These calculated values have been blurred a little, so none is exact.

The approximate r²SCAN+rVV10 with HSE06 band edges result for the φBn of Pd(001) on an YVO₄(110) substrate is about 0.27 eV.
Going by approximate DFT (r2SCAN), the ΔE_seg (AlAs bulk → interface) for substitutional Sb on the As site at the AlAs/GaAs(001) interface (1.56·10¹⁴ at./cm²) should be -0.26 eV.
Evaluating the interface segregation energy E_seg with respect to bulk Si for the Si₀.₅Ge₀.₅/Si(001) heterojunction with C on an interfacial Ge or Si site (1.69·10¹⁴ at./cm²) (remark: the alloy is an ordered stand-in) with approximate hybrid DFT (HSE06) gives about 0.0 eV.
With approximate hybrid DFT (HSE06), the binding energy of the complex (positive means attraction) for neutral pair from neutral constituents for the Oᵢ–Oᵢ complex in diamond cubic Si is 0.7 eV.
